Estimates, from a fitted model

# ML-estimated band gap [eV]; ML-estimated volume per atom [Å³]; ML-estimated θ_D [kelvins]; ML-estimated melting temperature [K]; ML-estimated shear modulus [gigapascals]
Al0.97Sn0.03Sb is 1.6 29 289 1224 30
Rb1.5K1.5W2Cl9 is 2.4 27 158 766 8
CsPbBr0.53Cl2.47 is 2.8 35 143 810 9
Zn0.74Mn0.26Ga2Se4 is 2.4 24 249 1310 24
Sr3Ga3N5 is 2.4 15.4 396 1722 52
KDy2AsS4 is 2.0 25 246 1494 25
Fe0.45Cu0.55Al2O4 is 2.2 9.7 709 1811 90
Ce0.92Zr0.08O2 is 3.2 13.3 453 2732 80
Ge0.1Sn0.9N0.97 is 1.4 15.7 376 1200 63
Pr3PO7 is 5.2 14.2 398 2067 54
RbBaCO3F is 6.2 17.7 270 1287 19
K6ZnO4 [P6_3mc] is 3.2 19.2 300 1047 17
Ba2.17Sr0.83SiSb2Se8 is 1.6 30 184 1155 16
Al3Fe5O12 is 2.2 10.0 680 1832 90
Eu3Al2P4 is 0.9 24 308 1803 37
Sr4Ga3GeN7 is 2.6 15.0 415 1710 56
CuSO2 [R-3m] is 3.3 13.7 298 668 19
Ba3.5Sr1.5Ti2N6 is 1.9 19.2 300 1594 35
Rb3Ga3As4S16 is 2.5 26 215 852 11
ordered Na0.25Rb1.75WO4 is 5.5 19.5 205 1114 12
Bi2Te1.7999O0.02S1.1192I0.02 is 0.29 31 165 900 19
Sm2NiO4 [I4/mmm] is 3.2 12.6 390 2180 74
LaIn3Se6 is 1.1 26 207 1258 22
Sr7H12F2 is 3.9 15.2 383 1295 28
NaLa2PO6 is 5.7 13.1 437 1845 51
Na3MoBrO4 [P4/nmm] is 4.5 17.5 287 1042 17
Sr3AlS3F3 [C2/m] is 3.8 19.3 354 1611 37
CdBaSe4Ge is 2.6 30 186 1218 16
RbIF2 is 3.0 24 155 574 8
Li2OsO3 is 0.08 9.0 439 1360 55
Yb0.43Tm0.57VO4 is 3.6 13.0 421 2043 56
Ba2.25Sr0.75NiTa2O9 [Pm-3m] is 3.8 13.4 428 2341 90